Estimates for ideal, clean interfaces

Within ML-estimated r2SCAN+rVV10, the cubic PbTe(110)/trigonal Tm2O2S(0001) interface is found to have a work of separation of 0.49 J m-2.
Within ML-estimated r2SCAN+rVV10, the GaSe(0001) [P6_3/mmc]/phase III KNO3(11-20) interface is found to have a work of separation of 0.19 J m-2.
Within ML-estimated r2SCAN+rVV10, TiAl(101) on Ta2B(101) (CuAl2 structure) (remark: this method has passed no lab check, and failed one on pairs that react) is found to have a work of separation of 3.94 J m-2.
Within ML-estimated r2SCAN+rVV10, Fm-3m DyH2(111) on Fm-3m Be2C(111) (remark: this method failed a lab check: work of separation) is found to have a work of separation of 1.06 J m-2.
P63mc CdBr2(0001) on I4/mmm BaO2(110) was studied in ML-estimated r2SCAN+rVV10, where its work of separation equals 0.31 J m-2.
the hexagonal Sr(0001)/hexagonal ZnS(10-10) interface was studied in ML-estimated r2SCAN+rVV10 (remark: this method failed a lab check: work of separation), where its work of separation equals 1.29 J m-2.
the fcc Au(100)/tetragonal Ti5Te4(110) interface was studied in ML-estimated r2SCAN+rVV10, where its work of separation equals 1.38 J m-2.
Within ML-estimated r2SCAN+rVV10, P213 PtAl(111) on Im-3m Nb(110) is found to have a work of separation of 4.16 J m-2.
the tetragonal TaTe4(100)/monoclinic Ta2Se3(10-1) interface was studied in ML-estimated r2SCAN+rVV10, where its work of separation equals 0.35 J m-2.
Fm-3m Ag(110) on I-42d AgGaTe2(110) was studied in ML-estimated r2SCAN+rVV10 (remark: this method failed a lab check: work of separation), where its work of separation equals 0.99 J m-2.
Within ML-estimated r2SCAN+rVV10, P4/mbm YB4(001) on I-43d Sc4C3(100) (remark: this method failed a lab check: work of separation) is found to have a work of separation of 4.25 J m-2.
Fm-3m ThGe(100) on P-3m1 Er2O2Se(01-11) was studied in ML-estimated r2SCAN+rVV10 (remark: this method failed a lab check: work of separation), where its work of separation equals 1.1 J m-2.
Within ML-estimated r2SCAN+rVV10, the tetragonal V3B2(110)/hexagonal Tm(10-11) interface is found to have a work of separation of 3.9 J m-2.
the tetragonal CuAlSe2(110)/hexagonal LiO(11-20) interface was studied in ML-estimated r2SCAN+rVV10, where its work of separation equals 0.9 J m-2.
Within ML-estimated r2SCAN+rVV10, the cubic HfB12(111)/TiO2(101) [P4_2/mnm] interface (remark: this method failed a lab check: work of separation) is found to have a work of separation of 2.53 J m-2.
the orthorhombic Cu2SnTe3(010)/cubic GaSb(110) interface was studied in ML-estimated r2SCAN+rVV10 (remark: this method failed a lab check: work of separation), where its work of separation equals 1.03 J m-2.